Surrogate-model predictions

ferroelectric orthorhombic hafnia, Sn(Hf)–Oᵢ center by ML-predicted HSE06 hybrid DFT => E_b for neutral pair from neutral constituents (energy released on pairing) 0.11 eV
4H-silicon carbide [No. 186], B(Si)–Ge(C) center by surrogate HSE06 hybrid DFT (remark: shallow levels aren't counted) => E(0/-) - E_VBM 1.21 eV